# ML estimates for real and hypothetical materials (not first-principles results)

Calculations on Al7Ga9Ag12Pt12 (space group Pnnm, no. 58) with ML-r2SCAN meta-GGA yield a predicted electronic band gap of 0.00 eV.

With ML-DD-RSH-CAM, we obtain for interstitial As in TmAsO4 (space group I41/amd) (remark: further charges may be stable; 4f levels left out) a (0/1-) charge transition level above the VBM of 6.07 eV.

Calculations on a (1 0 1)-oriented Sr3GeO5 surface (space group I4/mcm, no. 140) with ML-r2SCAN meta-GGA yield an ionization potential (IP) of 4.66 eV.

With ML-r²SCAN+rVV10, we obtain for a (0 1 0)-oriented Ba2TlSO6 surface (space group C2/m, no. 12) an ionization potential (IP) of 5.36 eV.

With an ML model of a dielectric-dependent hybrid + spin-orbit coupling, we obtain for the β-Al0.75In0.5Ga0.75O3/β-Al0.75Ga1.25O3 interface, strained to β-Al0.75Ga1.25O3 (001) (remark: this method failed a lab check) a band offset CBM(β-Al0.75Ga1.25O3) − CBM(β-Al0.75In0.5Ga0.75O3) of 0.70 eV.

With ML-r2SCAN meta-GGA, we obtain for Zn2AlAsSe2 (space group C222) a G of 34.0 GPa.

With ML-r2SCAN meta-GGA, we obtain for an amorphous SiO2/HfO2 gate stack with 75% Mo–25% Tl oxide dipole layer (remark: a learned potential made the glass; this method failed a lab check; the HfO2 is largely crystalline) a ΔVT of -0.574 V.

Calculations on NbAu2 (10-10) (P6/mmm)/ZnSiO3 (100) (C2/c) with ML-r²SCAN+rVV10 with HSE06 band edges (remark: this method failed a lab check) yield a ΦBn of 0.98 eV.

With ML-r2SCAN meta-GGA, we obtain for MgZrPtAl (space group F-43m, no. 216) an ωp of 4.65 eV.

Calculations on a (1 1 1)-oriented Sr2CoTaO6 surface (space group Fm-3m, no. 225) (from the bulk band edges) with ML-HSE06 hybrid DFT yield an ionization potential (IP) of 5.87 eV.

Calculations on a (0 1 1)-oriented La2AgAl3 surface (space group Fmmm, no. 69) with ML-r2SCAN meta-GGA yield a specific surface energy of 1.07 J/m².

Calculations on Pt migration by the vacancy mechanism in NaPtAsS2 (space group P21) (charge: 3, path: the easiest) with ML-r²SCAN+rVV10 on a learned potential's paths yield an Em of 1.56 eV.